Surrogate-model predictions (not simulated directly):

Ta3LaO9 [C2/m]
functional: ML-r2SCAN and PBEsol
maximum polar-mode LO frequency ω_LO: 913 cm-1

PdCuO2 [R-3m]
functional: ML-r2SCAN+U
maximum polar-mode LO frequency ω_LO: 659 cm-1

ZnCuTeWO8 [P-1]
functional: ML-PBEsol+U
maximum polar-mode LO frequency ω_LO: 845 cm-1

WMgEuSrO6 [F-43m]
functional: ML-r²SCAN
maximum polar-mode LO frequency ω_LO: 791 cm-1

Hf2Nd2O5S2 [I4/mmm]
functional: ML-r²SCAN
maximum polar-mode LO frequency ω_LO: 904 cm-1

Mn4Y8Ba5O21 [I4/m]
functional: ML-r2SCAN+U and HSE06
maximum polar-mode LO frequency ω_LO: 617 cm-1

NiZnLa2O6 [R-3]
functional: ML-r2SCAN+U and HSE06
maximum polar-mode LO frequency ω_LO: 664 cm-1

CdTbCsSe3 [Cmcm]
functional: ML-r2SCAN+rVV10 and r2SCAN
maximum polar-mode LO frequency ω_LO: 215 cm-1

MnY3O7 [C2221]
functional: ML-r2SCAN+U and HSE06
maximum polar-mode LO frequency ω_LO: 748 cm-1

CdAg2GeS4 [Cc]
functional: ML-r²SCAN
maximum polar-mode LO frequency ω_LO: 408 cm-1

ZrLa2O5 [I4/m]
functional: ML-r2SCAN and PBEsol+U
maximum polar-mode LO frequency ω_LO: 664 cm-1

BaBr2O6 [Cc]
functional: ML-r²SCAN
maximum polar-mode LO frequency ω_LO: 879 cm-1

NbAg3Te4 [R3m]
functional: ML-r2SCAN+rVV10 and r2SCAN
maximum polar-mode LO frequency ω_LO: 242 cm-1

KLaSrTe2Se [Cmcm]
functional: ML-r2SCAN+rVV10 and r2SCAN
maximum polar-mode LO frequency ω_LO: 193 cm-1

Ba3AlP3 [Cmce]
functional: ML-r2SCAN+rVV10 and r2SCAN
maximum polar-mode LO frequency ω_LO: 407 cm-1

PbMn2Mg6O12 [P2/m]
functional: ML-r²SCAN
maximum polar-mode LO frequency ω_LO: 755 cm-1

CaYCuTeS2 [Cmcm]
functional: ML-r²SCAN
maximum polar-mode LO frequency ω_LO: 314 cm-1

CrNaF4 [P21/c]
functional: ML-r2SCAN+U and HSE06
maximum polar-mode LO frequency ω_LO: 693 cm-1

Mg2NI [R-3m]
functional: ML-r2SCAN and r2SCAN+rVV10
maximum polar-mode LO frequency ω_LO: 598 cm-1

AgTmGeO4 [Pnma]
functional: ML-r²SCAN
maximum polar-mode LO frequency ω_LO: 841 cm-1

WMoCrS6 [P4/n]
functional: ML-r2SCAN+rVV10 and r2SCAN
maximum polar-mode LO frequency ω_LO: 466 cm-1

Ca2GaNbO6 [P21/c]
functional: ML-r²SCAN
maximum polar-mode LO frequency ω_LO: 763 cm-1

ordered MgSe0.75Te0.25 [Pmn21]
functional: ML-r2SCAN and r2SCAN+rVV10
maximum polar-mode LO frequency ω_LO: 337 cm-1

ZnSiO3 [R-3c]
functional: ML-r2SCAN+U and HSE06
maximum polar-mode LO frequency ω_LO: 920 cm-1